Estimates, from a fitted model

For each compound: ML-estimated shear modulus μ [gigapascals]; ML-estimated thermal conductivity k [W m⁻¹ K⁻¹]; ML-estimated melting point [K]; ML-estimated Debye temperature [K]
Co3Al2Ge3O12 | 89 4.4 1779 620
Fe0.94Ni1.06O3 | 78 10 1576 540
Nb0.75Si0.25TiV | 63 10 1859 370
Ti6SiAlB4 | 131 27 2263 730
Zn0.4Ge0.6 | 32.0 21 629 300
V3Al2FeRbH4O14 | 37.9 2.4 1114 470
Mn0.2Cu0.8Pt3 | 79 36 1586 270
Sb0.96As0.04 | 22.6 13 779 210
CaFeGe2O6 | 49.3 3.7 1507 450
Co3YBa2O7 | 58 2.3 1713 360
Co4Tb2Te6O19 | 31.5 1.4 1236 310
V2Ga4O11 | 54 4.2 1451 500
Nb0.108Ta0.432Co0.3Al0.16 | 73 10 1816 300
WCa2 | 15.6 20 1327 200
NaH13 | 2.46 2.7 67.1 220
Co3.25Fe0.75CO4 | 61 3.7 1377 450
WCSn | 115 27 1883 380
ZnLi2S2 | 31.2 3.9 1401 420
Zr0.99Sn0.01O2 | 94 7.3 2825 580
Sb0.51As1.49 [R3m, No. 160] | 27.1 2.9 887 240
ZnTiNi1.95Co0.05Sb2 | 51 3.4 1270 330
Zn0.8Au0.2 | 34.6 60 834 260
LaHO2 | 34.5 4.0 1530 340
Sc2Gd2CaO7 | 83 1.8 2359 510